A fitted model's guesses for real and hypothetical materials

According to ML-r2SCAN with HSE06 band edges, the H_{i} defect in I1 La1 O9 V2 (#57) (remark: further charges may be stable) has an E(0/+) - E_VBM of 2.57 eV. According to ML-r2SCAN with HSE06 band edges, the Sb_{Ge} defect in Ge3 La2 Se16 Sn1 Sr6 (#62) (remark: further charges may be stable) has an E(0/+) - E_VBM of 0.98 eV.